formula; symmetry; method; result
Ba₂₄Ca₇O₃₂Pd; R3m, No. 160; ML-r2SCAN; formation enthalpy -2.7 eV per atom
(100)-oriented CaGd₂O₄ surface; Pnma, No. 62; ML-r2SCAN; adsorption energy E_ads of S at the r2SCAN level -0.1 eV